Surrogate-model predictions

| crystal | symmetry | system | theory | result |
|---|---|---|---|---|
| diamond cubic Si | Fd-3m | extra, interstitial manganese atom beside a Cu_i interstitial | surrogate HSE06 | neutral-state association energy 0.87 eV |
| wurtzite ZnO | - | Ba in place of one Zn atom next to S substituting for O | ML-predicted HSE06 | Fermi-level-dependent binding energy at mid-gap -0.15 eV |
| anatase TiO2 | I41/amd | N occupying one O site directly beside one Ca atom in place of a host Ti atom | ML-HSE06 | association energy for Ca_Ti(-2) + N_O(-1) → Ca_Ti–N_O(-3) -0.54 eV |
| α-SnO | P4/nmm | one Fe atom in an interstitial position directly beside the Mg_Sn substitutional defect | ML-HSE06 | Fermi-level-dependent binding energy at mid-gap 1.46 eV |
| alpha-quartz SiO2 | - | 1NN complex of Lu on the Si sublattice with P occupying one Si site | surrogate HSE06 | defect-pair binding energy for Lu_Si(-1) + P_Si(-1) → Lu_Si–P_Si(-2) 0.37 eV |
| wurtzite AlN | P63mc | Sb occupying one Al site next to a single S atom replacing N | surrogate HSE06 | complex binding energy for total charge +1 0.47 eV |
| zinc-blende SiGe | - | 1NN complex of the W-on-Ge substitution with the N_i defect, an ordered alloy | ML-estimated HSE06 | binding energy (positive if they attract) (W_Ge(+1) + N_i(-1) → W_Ge–N_i(0)) 1.09 eV |
| HfZrO4 | Pc | antimony substituting for hafnium beside substitutional indium on the zirconium sublattice, an ordered alloy | surrogate HSE06 | binding energy of the 0 complex 0.27 eV |
| alpha-quartz GeO2 | - | As on O's site next to interstitial Cl | ML-predicted HSE06 | complex binding energy, As_O(0) + Cl_i(0) → As_O–Cl_i(0) 2.06 eV |
| bulk 2H-MoS2 | - | Fe on the Mo site next to a H interstitial | estimated HSE06 | pair binding energy for a Fermi level at the valence band's top 0.08 eV |
| baddeleyite-type HfO2 | - | nearest-neighbor pair of a Be_i interstitial and a Se atom occupying an O site | ML-estimated HSE06 | binding energy (attraction positive) for Se_O(0) + Be_i(-2) → Se_O–Be_i(-2) 0.67 eV |
| h-BN | P63/mmc | Be on B's site next to interstitial Ni | ML-predicted HSE06 | charge-conserving binding energy for Be_B(0) + Ni_i(+1) → Be_B–Ni_i(+1) 2.71 eV |
| fluorite CaF2 | - | complex of Ge at a site normally held by Ca and the Al-on-Ca substitution at nearest-neighbour separation | surrogate HSE06 | defect-pair binding energy for Al_Ca(0) + Ge_Ca(-2) → Al_Ca–Ge_Ca(-2) 1.3 eV |
| wurtzite GaN | P63mc | Mn on Ga's site next to Y on Ga's site | ML-predicted HSE06 | charge-conserving binding energy for Mn_Ga(+2) + Y_Ga(0) → Mn_Ga–Y_Ga(+2) 0.22 eV |
| beta-Si3N4 | - | nearest-neighbor pair of substitutional S on the N sublattice and Ba in place of one Si atom | ML-HSE06 | energy lowering upon pairing, Ba_Si(-2) + S_N(+1) → Ba_Si–S_N(-1) 2.08 eV |
| α-Al2O3 | - | In atom occupying an Al site next to a Be_i interstitial | estimated HSE06 | energy released by the reaction In_Al(0) + Be_i(0) → In_Al–Be_i(0) 0.71 eV |
| HfSiO4 | I41/amd | interstitial O with one Zn atom in place of a host Hf atom as its nearest neighbour | ML-predicted HSE06 | defect-pair binding energy for Zn_Hf(0) + O_i(0) → Zn_Hf–O_i(0) 2.09 eV |
| monoclinic ZrO2 | - | Cl on O's site next to In on Zr's site | surrogate HSE06 | stabilization energy of the pair in Cl_O(-1) + In_Zr(-1) → Cl_O–In_Zr(-2) 0.9 eV |
| diamond-cubic Ge | - | nearest-neighbour pair of B on the Ge sublattice and the La_Ge substitutional defect | ML-predicted HSE06 | binding energy for B_Ge(-1) + La_Ge(0) → B_Ge–La_Ge(-1) 0.6 eV |
| zinc-blende GaAs | - | Sc on the Ga sublattice and Cu at a site normally held by Ga side by side | estimated HSE06 | binding energy at E_F = mid-gap 0.03 eV |
| c-In2O3 | - | 1NN complex of the Be-on-In substitution with one B atom in place of a host In atom | surrogate HSE06 | E_B (neutral) 0.43 eV |
| 4H-SiC | P63mc | nearest-neighbour configuration of one Cu atom in an interstitial position and Zn substituting for Si | ML-HSE06 | binding energy, neutral complex from neutral partners 3.49 eV |
| InP | - | complex of interstitial vanadium and interstitial fluorine | ML-estimated HSE | pair binding energy for Fᵢ¹⁻ + vanadiumᵢ³⁺ → (Fᵢ-vanadiumᵢ)²⁺ (positive if bound) 1.21 eV |
| zinc-blende ZnS | - | first-neighbour pair formed by Si occupying one S site and the Li-on-Zn substitution | surrogate HSE06 | charge-conserving binding energy for Li_Zn(-1) + Si_S(0) → Li_Zn–Si_S(-1) 0.15 eV |